Estimated by a model fitted to DFT

With ML-predicted HSE06, we obtain for Ba at a C site beside As on the C site in 4H-SiC (remark: shallow levels aren't counted) a depth of the +3/+2 level below the CBM of 2.57 eV.

Calculations on a complex of Ni at a Zn site and O replacing a Zn atom in wurtzite ZnO with estimated HSE06 yield a stabilization energy of the pair in Ni_Zn(0) + O_Zn(+2) → Ni_Zn–O_Zn(+2) of 0.4 eV.

Calculations on La on Hf's site next to Re on Hf's site in monoclinic HfO2 with surrogate HSE06 (remark: shallow levels aren't counted) yield a E(-1/-2) − E_VBM of 5 eV.

With surrogate HSE06, we obtain for Se on O's site next to Si on O's site in bixbyite Y2O3 (remark: shallow levels aren't counted) a CBM-referenced depth of ε(0/-1) of 1.8 eV.

With surrogate HSE06, we obtain for Cd occupying one Si site and an extra C atom between lattice sites side by side in hafnon, HfSiO4 a binding energy when E_F lies at the conduction band's bottom of -1.49 eV.

With ML-estimated r2SCAN, we obtain for interstitial Pt in charge state 0 in LiTaO3 (rhombohedral) a migration enthalpy of 1.22 eV.

With estimated r2SCAN, we obtain for interstitially diffusing Ge, q = +1 in GaP (zinc-blende) a migration barrier of 0.93 eV.

With ML-predicted HSE06, we obtain for F at a site normally held by O as a nearest neighbour of the Ge-on-Al substitution in rhombohedral LaAlO3 (remark: shallow levels aren't counted) a transition level below conduction band (+2/+1) of 0.73 eV.

Calculations on the Ti monovacancy and Sc substituting for Ti side by side in anatase TiO2 with estimated HSE06 yield a binding energy of the pair in charge state -5 of -0.28 eV.

Calculations on K on Ga's site next to Sn on Ga's site in ZB GaAs with estimated HSE06 (remark: shallow levels aren't counted) yield a ε(0/-1) − E_V of 0.34 eV.

Calculations on the Si_Zn-W_Zn complex in zinc-blende ZnS with ML-estimated HSE06 (remark: shallow levels aren't counted) yield a +4/+3 level below the conduction band minimum of 2.68 eV.

Calculations on substitutional Ga on the B sublattice next to La at a B site in h-BN with estimated HSE06 (remark: shallow levels aren't counted) yield a -1/-2 thermodynamic level (from VBM) of 5.02 eV.

Calculations on Hf on the Ga sublattice and the Hf_Ga substitutional defect on neighbouring sites in wurtzite GaN with surrogate HSE06 yield a pair binding energy (Hf_Ga(+1) + Hf_Ga(+1) + e⁻ → Hf_Ga–Hf_Ga(+1)) of -0.17 eV.

Calculations on an extra, interstitial Ni atom beside a missing Si atom in c-Si with ML-estimated HSE06 yield a charge-conserving binding energy for v_Si(0) + Ni_i(0) → v_Si–Ni_i(0) of 1.33 eV.

With ML-predicted HSE06, we obtain for the Al-on-Zn substitution immediately neighbouring one F atom in place of a host Se atom in zinc-blende ZnSe an energy released by the reaction Al_Zn(+1) + F_Se(+1) → Al_Zn–F_Se(+2) of -0.2 eV.

With estimated HSE06, we obtain for K on In's site next to interstitial Na in InGaZnO4 [P2/m] (an ordered alloy) (remark: shallow levels aren't counted) a 0/-1 thermodynamic level (from VBM) of 0.67 eV.

With surrogate HSE06, we obtain for Pt_i in charge state +1 in Si2N2O (orthorhombic) a migration barrier of 0.6 eV.

Calculations on substitutional As on the In site with one N atom in place of a host O atom as its nearest neighbour in bixbyite In2O3 [Ia-3] with ML-estimated HSE06 (remark: shallow levels aren't counted) yield a transition level above valence band (+6/+5) of 0.28 eV.

Calculations on Fe_int in charge state 0 in Y3Al5O12 (garnet) with ML-predicted r2SCAN yield a long-range migration barrier of 0.49 eV.

Calculations on As on O's site next to Cd on Zr's site in monoclinic ZrO2 with surrogate HSE06 yield a binding energy (attraction positive) for As_O(-1) + Cd_Zr(-2) → As_O–Cd_Zr(-3) of -0.01 eV.

With estimated HSE06, we obtain for the N_Si-Re_Si pair in SiGe, ordered as zinc blende (the real alloy is random) (remark: shallow levels aren't counted) a transition level above valence band (+1/0) of 0.46 eV.

Calculations on a vacancy of Zr next to a vacancy of Zr in Hf0.5Zr0.5O2 in hafnia's polar orthorhombic form, with Hf and Zr in alternate (001) planes with ML-predicted HSE06 (remark: shallow levels aren't counted) yield a ε(-1/-2) referenced to the valence band edge of 1.57 eV.

Calculations on the nearest-neighbour configuration of a single La atom replacing B and one S atom in place of a host As atom in zinc-blende BAs with surrogate HSE06 (remark: shallow levels aren't counted) yield a transition level for +1/-1 relative to the VBM of 1.64 eV.

Calculations on one Mo atom in place of a host Ge atom paired with a single Ge vacancy at nearest-neighbour distance in rutile GeO2 with ML-estimated HSE06 yield a pair binding energy at total charge 0 of 2.9 eV.

With estimated HSE06, we obtain for substitutional Au on the Ge sublattice paired with substitutional Ga on the Ge sublattice in diamond-cubic Ge a binding energy associated with Au_Ge(0) + Ga_Ge(-1) + h⁺ → Au_Ge–Ga_Ge(0) of 0.51 eV.

With ML-predicted HSE06, we obtain for vacancy-mediated Zr diffusion in GaSb [F-43m] (zinc-blende, on Ga's site, paired with a vacancy of Ga, charge 0) a migration barrier of 1.91 eV.

With surrogate DFT-HSE06, we obtain for C on N's site next to interstitial vanadium (V, which isn't a vacancy) in beta-Si3N4 [P63/m] a pair binding energy for (C_N-vanadium_i)²⁺ formed from C_N⁰ + vanadium_i²⁺ (energy released on pairing) of 0.89 eV.

With estimated HSE06, we obtain for Al on Si's site next to Sc on Si's site in α-quartz SiO2 a binding energy (positive if they attract) (Al_Si(0) + Sc_Si(+1) → Al_Si–Sc_Si(+1)) of 0.95 eV.

With ML-estimated r2SCAN, we obtain for interstitially diffusing Cr, q = +2 in zinc-blende InP a migration barrier of 1.01 eV.

With estimated HSE06, we obtain for a nearest-neighbor pair of Ca substituting for Mo and substitutional Ba on the Mo sublattice in bulk 2H-MoS2 a binding energy (positive if they attract) (Ba_Mo(-1) + Ca_Mo(-2) → Ba_Mo–Ca_Mo(-3)) of 0.17 eV.

With ML-predicted HSE06, we obtain for a nearest-neighbor pair of interstitial Cr and a Sn atom occupying an Al site in zinc-blende AlAs a binding energy for all-neutral constituents of 0.22 eV.

Calculations on interstitial Ga directly beside one K atom in an interstitial position in β-Ga2O3 [C2/m] with ML-HSE06 yield a stabilization energy of the pair in Ga_i(+1) + K_i(+1) → Ga_i–K_i(+2) of -0.17 eV.